Read every value below as a machine-learned estimate of what the stated method would give, not as a calculation or measurement. Some random noise has been added.

With ML-estimated r2SCAN, the segregation energy per atom (most stable interface position minus a position inside the semiconductor) for a single Pt interstitial at the boundary between SiGe(110) and a film of Ti (remark: an idealized interface) is -2.8 eV.
According to ML-estimated r2SCAN, the segregation energy (energy change on moving the dopant from inside the semiconductor to its most stable interface site) for the C-on-Si substitution at the interface of Si(110) with an overlayer of Ca (fcc) (remark: an idealized interface) equals -1.3 eV.
Applied to an interstitial Cr atom at the LaPd$_3$/Si(001) interface (remark: an idealized interface), ML-estimated r2SCAN gives the dopant segregation energy (positive if the dopant prefers the semiconductor interior to every interface site) as about -1.6 eV.
Applied to substitutional N on the Ge site at the interface of Ge(110) with an overlayer of Tl (remark: an idealized interface), ML-estimated r2SCAN gives the segregation energy per atom (most stable interface position minus a position inside the semiconductor) as -1.7 eV.
Within the ML-estimated r2SCAN approximation, the interfacial segregation energy (energy at the preferred interface site, taking the semiconductor interior as zero) for a substitutional Te atom at the plane of contact between Cr and Ge(001) (remark: an idealized interface) takes the value -2.4 eV.
